Machine-learned estimates follow: all values approximate what the named method would give, and none is a calculation or measurement. Some random noise has been added.

The ML-estimated HSE06 data give the pairing energy (energy released on pairing) for neutral pair from neutral constituents for the Ta_i-Cl_Ge complex in diamond-cubic Ge as 1.9 eV.
The ML-estimated HSE06 result for the incremental binding energy (separate cluster and interstitial minus the combined complex, all neutral) of diamond cubic Si containing interstitial vanadium attached to a cluster of two Ga substituted next to a vacancy is 2.18 eV.
Based on ML-estimated HSE06, the binding energy of the complex (neutral pair from neutral constituents, positive if bound) for the Re-N pair (Re_Ge–N_i) in zinc-blende SiGe (No. 216, ordered alloy phase) is estimated at 1.8 eV.
Our ML-estimated HSE06 estimate of the binding energy (positive if they attract) (between neutral defects) for Zr on Si's site next to interstitial Zn in zinc-blende SiGe (F-43m, an ordered alloy) is about 3.24 eV.
System: the Ge2N2V complex in diamond cubic elemental silicon; functional: ML-estimated HSE06; vacancy-dopant cluster binding energy (amount by which the neutral cluster lies below all its isolated neutral parts): 5.8 eV.
Method: ML-estimated HSE06; property: E_bind (neutral defects, isolated defects minus complex); structure: the Re(Ge)–Y(Ge) center in zinc blende Si0.5Ge0.5 (F-43m, atomically ordered alloy); value: about 0.90 eV.
At the ML-estimated HSE06 level, the interstitial binding energy (relative to the existing neutral cluster and a distant neutral interstitial, positive if bound) for the defect in diamond-cubic Ge (Fd-3m) made by adding an extra chlorine atom between lattice sites to the vacancy-centred AsV cluster is about 2.7 eV.
Based on ML-estimated HSE06, the complex binding energy (neutral defects, isolated defects minus complex) for a pair made of a nickel dopant on a silicon site and interstitial ruthenium in zinc-blende Si₀.₅Ge₀.₅ (atomically ordered alloy) is estimated at 1.54 eV.
The ML-estimated HSE06 prediction for the interstitial trapping energy (energy before capture minus energy after, neutral charge states throughout) of a monovacancy with one Bi substituted in its first shell in α-germanium after capturing an interstitial silver atom is 3.0 eV.
This section concerns a vacancy with one B and one Sn on neighbouring lattice sites in diamond-cubic Ge (Fd-3m), whose full dissociation energy (cost of separating the cluster into a vacancy and individual dopants, all neutral) in ML-estimated HSE06 is 1.0 eV.
The association energy for neutral defects (positive means attraction) that ML-estimated HSE06 assigns to a Bi–C defect pair (Bi_Si–C_i) in diamond cubic Si (Fd-3m, cubic) is 0.65 eV.
Checked the ML-estimated HSE06 binding energy (positive if they attract) (between neutral defects) for a magnesium–sodium defect pair (MgGe–NaGe) in germanium and got 2.12 eV.
For Na in an interstitial position complexed with a Re substitutional on Si in zinc-blende Si$_{0.5}$Ge$_{0.5}$ (alloy in an ordered configuration), the ML-estimated HSE06 complex binding energy (neutral pair from neutral constituents, isolated defects minus complex) is 1.5 eV.
For the complex binding energy (positive if bound) for neutral pair from neutral constituents for a defect pair of a Ni interstitial defect and a B interstitial defect in zinc-blende SiGe (ordered mixed crystal), the ML-estimated HSE06 value is 1.43 eV.
With the ML-estimated HSE06 functional, the pair binding energy (neutral defects, positive = bound) for a ruthenium–manganese defect pair (Ru<sub>Ge</sub>–Mn<sub>Ge</sub>) in diamond-cubic Ge works out to 1.3 eV.
The table lists the ML-estimated HSE06 interstitial binding energy (relative to the existing neutral cluster and a distant neutral interstitial, positive if bound) for interstitial fluorine added to the Al3V cluster in diamond cubic Si (Fd-3m) as 3.3 eV.
In the case of an interstitial hafnium atom attached to a monovacancy with one As substituted in its first shell in diamond-cubic Ge (Fd-3m), the incremental binding energy (separate cluster and interstitial minus the combined complex, all neutral) from ML-estimated HSE06 is 3.3 eV.
Note on the Hf-Mn pair (Hf_Ge–Mn_i) in zinc-blende Si0.5Ge0.5 (an ordered alloy): E_b (neutral pair from neutral constituents, energy cost of separating the pair) with ML-estimated HSE06 is 1.4 eV.
